# Estimates from a network trained on simulations for real and hypothetical materials (not calculations)

Calculations on Eu2PBr [R-3m] with ML-r2SCAN+rVV10 yield a shear modulus of 25.3 GPa.